Estimates for ideal, clean interfaces

Pm-3n V3Sn(111) on Im-3m W(110) / surrogate r2SCAN+rVV10 / ideal work of separation (W_sep) 4.8 J m-2
P-6m2 MoC(11-20) on I4/mmm K2MgH4(001) / surrogate r2SCAN+rVV10 (remark: this method failed a lab check: work of separation) / ideal work of separation (W_sep) 0.7 J m-2
P63/mmc Mo2GaC(0001) on Pmc21 AlGaN2(010) [wurtzite (10-10)] / surrogate r2SCAN+rVV10 (remark: this method failed a lab check: work of separation) / ideal work of separation (W_sep) 3.8 J m-2
tetragonal Ta2Se (001)/GaSe (0001) (P63/mmc) stack / surrogate r2SCAN+rVV10 (remark: this method failed a lab check: work of separation) / ideal work of separation (W_sep) 0.3 J m-2